| crystal | space group | theory | result |
|---|---|---|---|
| WIr15P64 | No. 1 | ML-DFT (r2SCAN) | E 242 GPa |
| Gd3Ru8Sn4 | P63mc | ML-DFT (r2SCAN) | E 145 GPa |
| Ba3Zn3(SO6)(PO4)2 | No. 150 | ML-DFT (r2SCAN) | infrared intensity sum 13712 km/mol |
| Zr3AgO | Pm-3m | ML-DFT (r2SCAN) | solar absorptance αs (opaque) 42.7 % |